Estimates from a network trained on simulations for real and hypothetical materials:

With ML-r2SCAN with HSE06's shift, we obtain for amorphous silicon yttrium aluminum oxide (Si0.46Y0.38Al0.16O1.73) (remark: a learned potential made the glass; this method failed a lab check) an estimated optical band gap (Tauc) of 6.3 eV.
Calculations on monoclinic LaCdO2I in P21/m, monoclinic with ML-HSE yield an estimated energy band gap of 3.8 eV.
With ML-r2SCAN+rVV10 with HSE06 band edges, we obtain for a RuAl(110) contact to GeSe monolayer (remark: this method failed a lab check) a Schottky barrier Φ_n of 0.9 eV.
Calculations on Pnma SrIn2O4(001) on R-3 Y6WO12(11-20) with ML-r2SCAN+rVV10 (remark: this method failed a lab check) yield a work of interfacial separation of 1.5 J/m².